# ML estimates for known or invented materials (not first-principles results)

Q: What does ML-r2SCAN+rVV10 give for tetragonal Al₂NiSb₄ (P4̄m2, #115)?
A: The ρ is 5.70 g/cc.

Task: estimate the ML-r2SCAN result for cubic CaLi₃N₄Nd₁₂O₁₂ (Im3̄m, #229).
Answer: ρ 6.88 g/cc